Estimates, from a fitted model

For each compound: ML-estimated highest phonon frequency [cm⁻¹]; ML-estimated mean atomic volume [Å³]; ML-estimated formation enthalpy [eV/atom]; ML-estimated bulk modulus [GPa]; ML-estimated Debye temperature Θ_D [K]
MnTe0.4PSe2.6, 500 24.3 -0.46 32.7 180
Rb9Ho4Ta3Cd2S20, 400 27.1 -1.6 32.2 210
BaGeN2, 820 16.29 -0.75 102 340
Sb(IO3)3, 830 15.47 -0.56 35.8 230
La2Zn2S5, 370 22.1 -1.8 66 300
Sn2P, 220 24.1 -0.13 53 250
Ca3Ga2P4, 370 22.4 -1.0 60 370
SrGaGeH, 1100 19.60 -0.48 50.0 330
Nd2SnO5, 690 14.60 -3.1 142 400
Li2SrH4, 1200 11.16 -0.51 34.6 550
LaAsS4, 440 24.6 -1.1 41.8 250
LaMo2NaO8, 910 13.97 -2.5 74 330
Er3Y5O12, 620 14.82 -3.9 147 440
Al2Cd5, 220 20.4 0.01 59 210
Cs2PbF6, 520 20.4 -2.6 15.9 140
H8N4NaSc, 3300 9.92 -0.51 25.3 430
NaTaCO, 820 12.32 -1.4 146 430
Ni3TeS6, 420 17.33 -0.36 69 340
Na3LiO2, 400 12.56 -1.6 56 550
CaSn(SiO3)3, 1100 12.61 -3.0 134 590
Ba3HfTi2O9 (P-3m1, #164), 750 13.45 -3.5 151 470
Pt2Ge2Se5O, 580 23.0 -0.49 29.3 180
Gd2CoNdO6, 660 12.83 -3.2 157 410
Li2PtC2, 1900 13.32 -0.17 70 340